Estimates from a network trained on simulations:

At the ML-r²SCAN+rVV10 level, Zr-B-N glass (22 at.% B and 19 at.% N, balance Zr, mass density 3.048 g cm⁻³) (remark: a learned potential made the glass) shows a modulus of elasticity in tension of 219 GPa.

According to ML-r²SCAN, non-crystalline Fe-B-P (8 at.% B and 3 at.% P, balance Fe) (remark: a learned potential made the glass; the modulus is about 15% above a fully relaxed glass's) has a modulus of elasticity in tension of 151 GPa.

According to ML-r²SCAN+rVV10, amorphous Ti67P33 oxide (remark: a learned potential made the glass) has a modulus of elasticity in tension of 82 GPa.

At the ML-r²SCAN+rVV10 level, amorphous Fe61Ca28Nb11 oxide (remark: a learned potential made the glass) shows a modulus of elasticity in tension of 85 GPa.

According to ML-r²SCAN, non-crystalline Co-B-Cr (27 at.% B and 15 at.% Cr, balance Co) (remark: a learned potential made the glass; the modulus is about 15% above a fully relaxed glass's) has a modulus of elasticity in tension of 194 GPa.

According to ML-r²SCAN+rVV10, hafnium gallium silicon tin oxide glass (Hf0.37Ga0.32Si0.21Sn0.1O1.84) (remark: a learned potential made the glass) has a modulus of elasticity in tension of 112 GPa.

At the ML-r²SCAN+rVV10 level, SiB1.326 glass (mass density 2.061 g cm⁻³) (remark: a learned potential made the glass) shows a modulus of elasticity in tension of 133 GPa.

According to ML-r²SCAN+rVV10, Te-Zr-Se glass (13 at.% Zr and 4 at.% Se, balance Te) (remark: a learned potential made the glass) has a modulus of elasticity in tension of 21.2 GPa.

At the ML-r²SCAN+rVV10 level, germanium tantalum oxide glass (Ge0.59Ta0.41O2.205) (remark: a learned potential made the glass) shows a modulus of elasticity in tension of 68 GPa.

At the ML-r²SCAN+rVV10 level, amorphous Hf45Ti28Al27 oxide (remark: a learned potential made the glass) shows a modulus of elasticity in tension of 145 GPa.

At the ML-r²SCAN+rVV10 level, Te-Zn-Ga glass (10 at.% Zn and 3 at.% Ga, balance Te) (remark: a learned potential made the glass) shows a modulus of elasticity in tension of 20.9 GPa.

According to ML-r²SCAN+rVV10, Y-N-Si glass (30 at.% N and 14 at.% Si, balance Y, mass density 3.075 g cm⁻³) (remark: a learned potential made the glass) has a modulus of elasticity in tension of 129 GPa.

According to ML-r²SCAN, non-crystalline Cu-Nb (38 at.% Nb, balance Cu) (remark: a learned potential made the glass; the modulus is about 15% above a fully relaxed glass's) has a modulus of elasticity in tension of 109 GPa.

According to ML-r²SCAN+rVV10, gallium zinc silicon oxide glass (Ga0.63Zn0.24Si0.13O1.445) (remark: a learned potential made the glass) has a modulus of elasticity in tension of 98 GPa.

According to ML-r²SCAN, non-crystalline Fe-B-Hf (11 at.% B and 11 at.% Hf, balance Fe) (remark: a learned potential made the glass; the modulus is about 15% above a fully relaxed glass's) has a modulus of elasticity in tension of 143 GPa.

According to ML-r²SCAN, non-crystalline Hf-La-Zr (24 at.% La and 24 at.% Zr, balance Hf) (remark: a learned potential made the glass; the modulus is about 15% above a fully relaxed glass's) has a modulus of elasticity in tension of 53 GPa.

According to ML-r²SCAN+rVV10, Se-Ge-In glass (37 at.% Ge and 23 at.% In, balance Se) (remark: a learned potential made the glass) has a modulus of elasticity in tension of 41.1 GPa.

At the ML-r²SCAN+rVV10 level, hafnium calcium oxide glass (Hf0.52Ca0.48O1.52) (remark: a learned potential made the glass) shows a modulus of elasticity in tension of 103 GPa.

According to ML-r²SCAN+rVV10, Te-La glass (39 at.% La, balance Te) (remark: a learned potential made the glass) has a modulus of elasticity in tension of 37.9 GPa.

At the ML-r²SCAN+rVV10 level, zirconium zinc boron oxide glass (Zr0.55Zn0.28B0.17O1.635) (remark: a learned potential made the glass) shows a modulus of elasticity in tension of 116 GPa.

At the ML-r²SCAN+rVV10 level, IZO glass (In:Zn = 93:7) (remark: a learned potential made the glass) shows a modulus of elasticity in tension of 109 GPa.

According to ML-r²SCAN+rVV10, tin zinc tellurium oxide glass (Sn0.41Zn0.37Te0.22O1.63) (remark: a learned potential made the glass) has a modulus of elasticity in tension of 93 GPa.

According to ML-r²SCAN+rVV10, SiC1.771N0.086 glass (mass density 2.865 g cm⁻³) (remark: a learned potential made the glass) has a modulus of elasticity in tension of 293 GPa.

According to ML-r²SCAN+rVV10, Si0.413C0.587:H glass (8 at.% H, mass density 2.046 g cm⁻³) (remark: a learned potential made the glass) has a modulus of elasticity in tension of 148 GPa.